Calculated results with some random noise added

HfSiO4 (I41/amd), Si substituting for Hf with P at a site normally held by Si as its nearest neighbour by approximate HSE06 → E_B (neutral) 2.74 eV
zinc-blende GaSb, complex of one Ga atom in place of a host Sb atom and a single Sb vacancy at nearest-neighbour separation by approximate HSE06 (remark: Ga_Sb–v_Sb(-3) can rearrange into a lower defect; the host may rearrange around Ga_Sb–v_Sb(-3); Ga_Sb–v_Sb can rearrange into a lower defect; v_Sb(-1) can rearrange into a lower defect; v_Sb can rearrange into a lower defect) → binding energy (attraction positive) for Ga_Sb(-2) + v_Sb(-1) → Ga_Sb–v_Sb(-3) 0.13 eV
wurtzite AlN, Zn_Al-H_i complex by approximate HSE06 → binding energy (positive if they attract) (Fermi level at the conduction band's bottom) -0.5 eV
monoclinic HfO2, Ti_Hf substitution paired with a Hf vacancy by approximate HSE06 (remark: Ti_Hf–v_Hf(-4) may not be converged; Ti_Hf–v_Hf can rearrange into a lower defect; v_Hf(-4) may not be converged) → binding energy (positive if they attract) (Ti_Hf(0) + v_Hf(-4) → Ti_Hf–v_Hf(-4)) 0.42 eV
monoclinic ZrO2, Mg-on-Zr substitution and one H atom in an interstitial position on neighbouring sites by approximate HSE06 → binding energy (positive if they attract) (Mg_Zr(-2) + H_i(-1) → Mg_Zr–H_i(-3)) -0.16 eV
diamond cubic Si, B on Si's site next to interstitial Ni by approximate HSE06 → binding energy when E_F lies at mid-gap 0.25 eV
monoclinic Ga2O3, Si on the Ga sublattice paired with H at an interstitial site at nearest-neighbour distance by approximate HSE06 → binding energy, neutral complex from neutral partners 0.16 eV
rutile SnO2, F on O's site next to Zn on Sn's site by approximate HSE06 → binding energy for F_O(+1) + Zn_Sn(0) → F_O–Zn_Sn(+1) 0.61 eV
α-quartz SiO2 (P3221), B_Si-Ga_Si pair by approximate HSE06 (remark: the host may rearrange around B_Si–Ga_Si(0)) → binding energy (positive if they attract) (between neutral defects) 1.63 eV
germanium, complex of the germanium vacancy and an oxygen interstitial by approximate HSE06 → binding energy (positive if they attract) (v_Ge(-1) + O_i(0) → v_Ge–O_i(-1)) 1.74 eV
rhombohedral LaAlO3 (R-3c), complex of substitutional F on the O sublattice and N in place of one O atom by approximate HSE06 → binding energy (positive if they attract) (F_O(+1) + N_O(-1) → F_O–N_O(0)) 0.29 eV
c-In2O3, interstitial H next to interstitial O by approximate HSE06 → defect-pair binding energy for H_i(+1) + O_i(-2) → H_i–O_i(-1) 1.45 eV
α-Al2O3 (R-3c), complex of substitutional lanthanum on the aluminum sublattice and zinc in place of one aluminum atom by approximate HSE06 (remark: the host may rearrange around La_Al–Zn_Al(+2)) → fixed-charge binding energy (q = +2) 0.6 eV
zinc-blende BN, magnesium atom occupying a boron site beside magnesium on the boron site by approximate HSE06 → charge-conserving binding energy for Mg_B(-1) + Mg_B(0) → Mg_B–Mg_B(-1) 0.5 eV
4H-SiC, nearest-neighbor pair of a N_C substitution and Ga on the Si site by approximate HSE06 → energy lowering upon pairing, Ga_Si(-1) + N_C(+1) → Ga_Si–N_C(0) 1.19 eV
wurtzite GaN (P63mc), Mg on Ga's site next to a vacancy of Ga by approximate HSE06 (remark: Mg_Ga–v_Ga can rearrange into a lower defect) → binding energy (positive if they attract) (Mg_Ga(-1) + v_Ga(-1) → Mg_Ga–v_Ga(-2)) -0.07 eV
Hf0.5Zr0.5O2 in hafnia's polar orthorhombic form, with Hf and Zr in alternate (001) planes, substitutional Sc on the Hf sublattice paired with substitutional Ti on the Hf sublattice by approximate HSE06 (remark: the host may rearrange around Sc_Hf–Ti_Hf(+2); the host may rearrange around Sc_Hf(+1)) → energy lowering upon pairing, Sc_Hf(+1) + Ti_Hf(+1) → Sc_Hf–Ti_Hf(+2) -0.27 eV
sinoite (Si2N2O), complex of a single N vacancy and C substituting for N at nearest-neighbour separation by approximate HSE06 (remark: C_N–v_N(+1) can rearrange into a lower defect; C_N–v_N can rearrange into a lower defect; v_N can rearrange into a lower defect) → binding energy of the +1 complex 0.24 eV
2H-MoS2 (P63/mmc), Se-on-S substitution immediately neighbouring one Ti atom in place of a host Mo atom by approximate HSE06 → E_B (neutral) 0.43 eV
crystalline InGaZnO4, with Ga and Zn ordered in rows, complex of an extra F atom between lattice sites and one Sn atom in place of a host In atom at nearest-neighbour separation by approximate HSE06 (remark: Sn_In–F_i(0) is lower with its parts further apart; Sn_In–F_i can rearrange into a lower defect; F_i can rearrange into a lower defect) → binding energy of the complex formed via Sn_In(+1) + F_i(-1) → Sn_In–F_i(0) 0.02 eV
quartz-type GeO2, Hf on Ge's site next to a vacancy of Ge by approximate HSE06 (remark: v_Ge can rearrange into a lower defect) → binding energy in the neutral charge state 1.78 eV
β-Si3N4, P on the Si sublattice directly beside the C-on-N substitution by approximate HSE06 → binding energy with pair and constituents neutral 3.94 eV
zinc-blende AlAs (F-43m), complex of a V_Al vacancy and an As vacancy by approximate HSE06 (remark: v_Al can rearrange into a lower defect) → energy lowering upon pairing, v_Al(0) + v_As(+1) → v_Al–v_As(+1) 2.18 eV
zinc-blende SiGe (F-43m), P_Ge-V_Si complex, an ordered alloy by approximate HSE06 → stabilization energy of the pair in P_Ge(+1) + v_Si(-2) → P_Ge–v_Si(-1) 1.16 eV
wurtzite BeO (P63mc), Li replacing a Be atom beside B on the Be site by approximate HSE06 → binding energy of the pair in charge state -2 -0.72 eV
zinc-blende GaAs (F-43m), nearest-neighbor pair of the Ga vacancy and In in place of one Ga atom by approximate HSE06 (remark: In_Ga–v_Ga can rearrange into a lower defect; v_Ga can rearrange into a lower defect) → defect-pair binding energy for In_Ga(0) + v_Ga(-2) → In_Ga–v_Ga(-2) 0.29 eV
zircon (ZrSiO4), Al substituting for Si immediately neighbouring P at a site normally held by Si by approximate HSE06 → binding energy associated with Al_Si(0) + P_Si(+1) → Al_Si–P_Si(+1) 0.32 eV
hexagonal La2O3 (P-3m1), Al on La's site next to Si on La's site by approximate HSE06 → binding energy in the neutral charge state -0.48 eV
C (Fd-3m), one Al atom in place of a host C atom and an interstitial H atom side by side by approximate HSE06 → E_B (neutral) 3.67 eV
bulk 2H-WS2, vacant S site paired with a vacancy on the S sublattice at nearest-neighbour distance by approximate HSE06 (remark: v_S–v_S(-2) has its parts in two layers) → binding energy with the Fermi level at the conduction band's bottom -0.48 eV
2H-WSe2 (P63/mmc), one Re atom in place of a host W atom with the Cl-on-Se substitution as its nearest neighbour by approximate HSE06 (remark: the donor level of Re_W is probably too deep) → energy lowering upon pairing, Cl_Se(+1) + Re_W(0) → Cl_Se–Re_W(+1) 0.21 eV